Calculated results with some random noise added

BN [F-43m], vacancy-mediated scandium diffusion, zinc-blende, on B's site, paired with a vacancy of B, charge -3; approximate r2SCAN; hopping barrier for long-range diffusion (in all three dimensions) 4.64 eV
YF3 [Pnma], Ta(i) in charge state +2, orthorhombic, unpaired electrons: 1; approximate HSE06; rate-limiting migration barrier (along [0 1 0]) 1.55 eV
HfSiO4 [I41/amd], N migration by the vacancy mechanism, zircon-type, on O's site, paired with a vacancy of O, charge +1; approximate HSE06 (remark: In r2SCAN a form with the empty site further from the guest, or the host further rearranged, lies up to 0.4 eV below the lowest compact form); kinetic barrier to long-range diffusion (along [1 0 0]) 2.45 eV
MgO, Ga atom at an interstitial site in charge state +3, rock-salt; approximate r2SCAN; activation energy for migration (in all three dimensions) 0.5 eV